Within ML-r²SCAN, Ti3Rh2Pt2 (space group C2/m) is found to have a permittivity at 633 nm (ε1) of 9.2.

KAl6In2Sb8Ir3 (space group P63/mmc, no. 194) was studied in ML-r2SCAN+rVV10, where its permittivity at 633 nm (ε1) equals 12.0.

Y5Ir4Pd (space group P4/mmm) was studied in ML-r²SCAN, where its permittivity at 633 nm (ε1) equals -8.1.

Within ML-r²SCAN, Mo5Cr5Zr2 (space group P21/c, no. 14) is found to have a permittivity at 633 nm (ε1) of 1.1.

Ni2ZrLaGe2 (space group Cmme, no. 67) was studied in ML-r²SCAN, where its permittivity at 633 nm (ε1) equals 3.8.

Zn5Zr4Ge (space group P1, no. 1) was studied in ML-r²SCAN, where its permittivity at 633 nm (ε1) equals 1.3.

Within ML-r²SCAN, AlRuSc6 (space group I4/mmm, no. 139) is found to have a permittivity at 633 nm (ε1) of 0.3.

Within ML-r²SCAN, CoTaGe2 (space group P4/mmm, no. 123) is found to have a permittivity at 633 nm (ε1) of 0.8.

Within ML-r²SCAN, Al3Mo4 (space group I4/mmm, no. 139) is found to have a permittivity at 633 nm (ε1) of 16.0.

Pd12Cu3Au (space group P4/mmm) was studied in ML-r²SCAN, where its permittivity at 633 nm (ε1) equals -13.4.

MgC4Ir5 (space group P4/mmm, no. 123) was studied in ML-r²SCAN, where its permittivity at 633 nm (ε1) equals 5.6.

Within ML-r²SCAN, Y2NbN (space group Cmmm, no. 65) is found to have a permittivity at 633 nm (ε1) of -0.8.

Within ML-r²SCAN, Zn5Ni3Ag2Au3 (space group P42/mmc) is found to have a permittivity at 633 nm (ε1) of -7.6.

WPt6Sn3Ti3 (space group P4/mmm, no. 123) was studied in ML-r²SCAN, where its permittivity at 633 nm (ε1) equals 1.3.

Within ML-r²SCAN, ZnSmSi (space group P-3m1, no. 164) is found to have a permittivity at 633 nm (ε1) of 4.7.

NbPt12Zn3 (space group P4/mmm) was studied in ML-r²SCAN, where its permittivity at 633 nm (ε1) equals -1.2.

Pd4MgSc2Au (space group P-6c2, no. 188) was studied in ML-r²SCAN, where its permittivity at 633 nm (ε1) equals -1.7.

Within ML-r²SCAN, Au2CuSn3 (space group P4/mmm, no. 123) is found to have a permittivity at 633 nm (ε1) of -23.7.

La2VAl2 (space group R-3m) was studied in ML-r2SCAN+rVV10, where its permittivity at 633 nm (ε1) equals 1.4.

Sr2CaY9Mg6Sc3Al6 (space group P-62m) was studied in ML-r²SCAN, where its permittivity at 633 nm (ε1) equals -4.4.

Mo5LaO8 (space group P4/m, no. 83) was studied in ML-r²SCAN, where its permittivity at 633 nm (ε1) equals 9.4.

Within ML-r2SCAN+rVV10, Y4Bi2AsTe (space group P2/m) is found to have a permittivity at 633 nm (ε1) of 9.1.

MnCaSi (space group P4/nmm, no. 129) was studied in ML-r²SCAN, where its permittivity at 633 nm (ε1) equals 11.5.

Within ML-r2SCAN+rVV10, Pt3Ba8Si (space group R-3m, no. 166) is found to have a permittivity at 633 nm (ε1) of -0.8.

Within ML-r²SCAN, Ti2Ru2In (space group Immm) is found to have a permittivity at 633 nm (ε1) of 11.5.

Within ML-r²SCAN, CsCa4Ag2Sn7P6 (space group Cmcm) is found to have a permittivity at 633 nm (ε1) of 8.2.

Sc6Cr3Ge6Ir5Pd3 (space group R3m) was studied in ML-r²SCAN, where its permittivity at 633 nm (ε1) equals 9.4.

Within ML-r²SCAN, Al15YEr4 (space group I-42m, no. 121) is found to have a permittivity at 633 nm (ε1) of 2.8.

Within ML-r²SCAN, Zn2CoSc (space group Cmcm, no. 63) is found to have a permittivity at 633 nm (ε1) of -2.3.

ZrAgSrSb3 (space group P-3m1, no. 164) was studied in ML-r2SCAN+rVV10, where its permittivity at 633 nm (ε1) equals 4.1.

Within ML-r²SCAN, InAg2PdZn4 (space group R-3m, no. 166) is found to have a permittivity at 633 nm (ε1) of -16.2.

W2RuIrSnCa (space group R-3m, no. 166) was studied in ML-r²SCAN, where its permittivity at 633 nm (ε1) equals 11.4.